InP/In0.0625Al0.1875Ga0.75As0.25Sb0.75 on GaSb(001) by ML-HSE06 + spin-orbit coupling (remark: this method failed a lab check) => hole barrier from InP into In0.0625Al0.1875Ga0.75As0.25Sb0.75 -0.7 eV
Au3ScO6 (P-1, No. 2), O-site Sb (Sb_O) by ML-HSE (remark: further charges may be stable) => acceptor level (−/0) above E_v 1.8 eV
SrTl2Bi2Se4S3 (Cmm2, No. 35) by ML-r²SCAN => predicted bandgap energy 0.7 eV
amorphous Al0.78B0.22O0.24N0.84 by ML-r²SCAN with HSE06's shift (remark: a learned potential made the glass; this method failed a lab check) => predicted Tauc band gap 4.2 eV